Within ML-r2SCAN+rVV10 shifted to the HSE06 gap, CdNaTlCl4 (P21/m) is found to have a Vd of 28.1.
C4H5P3O5 (Cmc21) was studied in ML-r2SCAN+rVV10 shifted to the HSE06 gap, where its Vd equals 50.9.
Within ML-r2SCAN+rVV10 shifted to the HSE06 gap, MnK2CsCl5 (Immm) is found to have a Vd of 45.5.
Ta3Bi2RbCs2O12 (C2/m) was studied in ML-r2SCAN+rVV10 shifted to the HSE06 gap, where its Vd equals 27.7.
Within ML-r2SCAN shifted to the HSE06 gap, MgKCsH4 (Cmcm) is found to have a Vd of 21.3.
Within ML-r2SCAN+rVV10 shifted to the HSE06 gap, YHBrCl (R3m) is found to have a Vd of 26.2.
Within ML-r2SCAN shifted to the HSE06 gap, NaCu4P3O12 (C2/c) is found to have a Vd of 23.5.
CuRa2O2Cl (R-3m) was studied in ML-r2SCAN+rVV10 shifted to the HSE06 gap, where its Vd equals 23.7.
Ge2SiO6 (Ibam) was studied in ML-r2SCAN shifted to the HSE06 gap, where its Vd equals 63.
Within ML-r2SCAN+rVV10 shifted to the HSE06 gap, C6H18SbCl2NSi2 (P-1) is found to have a Vd of 25.8.
Ag2WO8Se2 (P21/c) was studied in ML-r2SCAN shifted to the HSE06 gap, where its Vd equals 22.5.
Within ML-r2SCAN+rVV10 shifted to the HSE06 gap, RbCd2BiBr6 (R-3) is found to have a Vd of 13.6.